Estimates for ideal, clean interfaces

Calculations on cubic K$_2$Pt (111) with an α-GaGeTe (0001) overlayer with ML-estimated r²SCAN+rVV10 yield a work of separation of 0.27 J/m2.
Calculations on bcc molybdenum (110) with an orthorhombic scandium monosilicide (010) overlayer with ML-estimated r²SCAN+rVV10 yield a work of separation of 3.33 J/m2.